Surrogate-model predictions

| Formula | Space group | System | Theory | Remark | Result |
|---|---|---|---|---|---|
| 2H-MoS2 | - | tantalum–lutetium complex (Ta_Mo–Lu_Mo) | estimated HSE06 hybrid DFT | - | pair binding energy (energy released on pairing) for Lu_Mo[-1] + Ta_Mo[-1] → (Lu_Mo–Ta_Mo)[-2] -0.55 eV |
| ZnO | - | lithium–lithium complex (Li_i–Li_i) | ML-predicted HSE06 hybrid DFT | - | pair binding energy (energy released on pairing) for Li_i[+1] + Li_i[+1] → (Li_i–Li_i)[+2] -0.32 eV |
| diamond (C) | - | oxygen–germanium complex (O_i–Ge_C) | ML-predicted HSE06 hybrid DFT | shallow levels aren't counted | ε(0/-2) − Ev 3.91 eV |
| GaN | - | carbon–hafnium complex (C_i–Hf_Ga) | ML-predicted HSE06 hybrid DFT | - | pair binding energy (energy released on pairing) for Hf_Ga[+1] + C_i[-1] → (Hf_Ga–C_i)[0] 1.23 eV |
| alpha-Al2O3 | R-3c, #167 | titanium–lutetium complex (Ti_Al–Lu_Al) | surrogate HSE06 hybrid DFT | - | pair binding energy (energy released on pairing) for Lu_Al[0] + Ti_Al[-1] → (Lu_Al–Ti_Al)[-1] 0.34 eV |
| α-quartz GeO2 | - | chlorine–aluminum complex (Cl_O–Al_Ge) | ML-predicted HSE06 hybrid DFT | - | pair binding energy (energy released on pairing) for Al_Ge[0] + Cl_O[+1] → (Al_Ge–Cl_O)[+1] 0.56 eV |
| AlN | - | hydrogen–manganese complex (H_i–Mn_Al) | ML-HSE06 hybrid DFT | shallow levels aren't counted | ε(+2/+1) − Ev 0.48 eV |
| Si | - | copper–tellurium complex (Cu_i–Te_Si) | ML-HSE06 hybrid DFT | shallow levels aren't counted | ε(+1/0) − Ev 1.01 eV |
| tetragonal ZrO2 | P4_2/nmc, #137 | tungsten diffusing interstitially, 6+ charge state | ML-estimated HSE06 hybrid DFT | - | migration barrier 3.11 eV |
| BN | F-43m | B on N's site next to Zn on B's site | ML-HSE06 hybrid DFT | - | pair binding energy (energy released on pairing) for B_N[-1] + Zn_B[-1] → (B_N–Zn_B)[-2] -0.82 eV |
| β-Si3N4 | - | carbon–silver complex (C_N–Ag_Si) | ML-HSE06 hybrid DFT | shallow levels aren't counted | Ec − ε(+1/0) 4.8 eV |
| monoclinic HfO2 | P2_1/c, #14 | titanium diffusing interstitially, 3+ charge state | surrogate HSE06 hybrid DFT | - | migration barrier 2.67 eV |
| 3C-SiC | F-43m, #216 | vacancy-mediated sodium diffusion on the carbon sublattice, 1+ charge state | ML-estimated r2SCAN meta-GGA | - | migration barrier 5.04 eV |
| zircon-type HfSiO4 | I4_1/amd, #141 | arsenic diffusing interstitially, 5+ charge state | ML-estimated r2SCAN meta-GGA | - | migration barrier 1.4 eV |
| α-quartz SiO2 | P3_221, #154 | potassium–copper complex (K_i–Cu_i) | ML-predicted HSE06 hybrid DFT | - | pair binding energy (energy released on pairing) for Cu_i[+1] + K_i[+1] → (Cu_i–K_i)[+2] -0.91 eV |
| bixbyite In2O3 | - | cobalt–vacancy complex (Co_i–V_In) | ML-estimated HSE06 hybrid DFT | shallow levels aren't counted | ε(+2/+1) − Ev 1.06 eV |
| ordered Hf0.5Zr0.5O2 | Pc, #7 | oxygen–indium complex (O_i–In_Zr), atomically ordered alloy | ML-predicted HSE06 hybrid DFT | - | pair binding energy (energy released on pairing) for In_Zr[-1] + O_i[+2] → (In_Zr–O_i)[+1] 0.72 eV |
| β-Ga2O3 | C2/m | C on O's site next to interstitial K | surrogate HSE06 hybrid DFT | shallow levels aren't counted | ε(+1/-1) − Ev 3.31 eV |
| A-La2O3 | - | hydrogen–molybdenum complex (H_i–Mo_La) | ML-HSE06 hybrid DFT | shallow levels aren't counted | ε(-2/-3) − Ev 4.92 eV |
| rutile SnO2 | P4_2/mnm, #136 | chromium diffusing interstitially, 2+ charge state | ML-estimated r2SCAN meta-GGA | - | migration barrier 0.78 eV |
| AlAs | - | vacancy–nitrogen complex (V_As–N_As) | ML-predicted HSE06 hybrid DFT | shallow levels aren't counted | ε(+3/+1) − Ev 0.3 eV |
| tetragonal SrTiO3 | I4/mcm, #140 | indium–calcium complex (In_Sr–Ca_Ti) | estimated HSE06 hybrid DFT | - | pair binding energy (energy released on pairing) for neutral pair from neutral constituents 2.59 eV |
| InGaZnO4 | P2/m, #10 | tungsten–phosphorus complex (W_In–P_Ga), atomically ordered alloy | surrogate HSE06 hybrid DFT | shallow levels aren't counted | ε(+5/+4) − Ev 1.6 eV |
| zinc-blende SiGe | F-43m | Sn on Ge's site next to interstitial Cr, an ordered alloy | ML-predicted HSE06 hybrid DFT | - | pair binding energy (energy released on pairing) for Sn_Ge[0] + Cr_i[0] → (Sn_Ge–Cr_i)[0] 0.12 eV |
| c-BAs | - | gallium–carbon complex (Ga_As–C_As) | ML-HSE06 hybrid DFT | shallow levels aren't counted | ε(0/-1) − Ev 0.05 eV |
| wurtzite BeO | - | zinc–boron complex (Zn_Be–B_Be) | ML-estimated HSE06 hybrid DFT | shallow levels aren't counted | ε(-4/-5) − Ev 9.44 eV |